Values estimated by a neural network for known or invented materials:

| Compound | Symmetry | Case | Method | Remark | Result |
|---|---|---|---|---|---|
| ScZnGa6 | Cmmm | - | ML-DFT (r2SCAN) | - | plasma frequency ωp 6.6 eV |
| Tl₂Hg₃F₈ | C2/m, monoclinic | - | ML-r2SCAN+U | without LO-TO splitting | highest optical phonon frequency at Γ 397 cm-1 |
| amorphous HfSiO₄/crystalline MoTaN₂ interface | - | - | ML-DFT (r2SCAN) | a learned potential made the glass | unrelaxed work of separation 0.9 J m⁻² |
| TaNi₂(112)/K₂MgH₄(001) | - | - | ML-r2SCAN+rVV10 with HSE06 band edges | this method failed a lab check | Schottky barrier to the conduction band 0.9 eV |
| Ba₃Mn₂O₇ | I4/mmm, tetragonal | (112) facet | ML-DFT (r2SCAN) | - | surface energy 0.8 J m⁻² |
| GaHf3N2 | R-3m | - | ML-r2SCAN, quasi-harmonic to first order | - | r2SCAN-calculated average linear thermal expansivity at T = 300 K 7 ppm/°C |
| TiN(001) on Ta2Si(112) (CuAl2 structure) | - | - | ML-r2SCAN+rVV10 | this method failed a lab check | interfacial cleavage energy 2.5 J m⁻² |
| K₄BN₂Cl | P2₁2₁2₁, orthorhombic | - | ML-DFT (r2SCAN) | - | bulk modulus B0 22 GPa |
| La₅Y₁₁O₂₄ | P1, triclinic | - | ML-r2SCAN and HSE06 | - | static k value 14 |
| GaAs(100) contacted by AuGa | - | - | ML-r2SCAN with HSE06 band edges | this method failed a lab check | Schottky barrier to the conduction band 0.8 eV |
| Sc₅CSe₂ | Pbam, orthorhombic | (010) facet | ML-RPBE | - | RPBE ΔE_ads(*Cl) -3.0 eV |
| PbHf₀.₇₅Zr₀.₂₅O₃/BaSnO₃ heterostructure on a (001) LaYO₃ substrate | - | - | an ML model of a dielectric-dependent hybrid+SOC | this method failed a lab check | valence band offset Ev(PbZr₀.₂₅Hf₀.₇₅O₃) − Ev(BaSnO₃) 1.0 eV |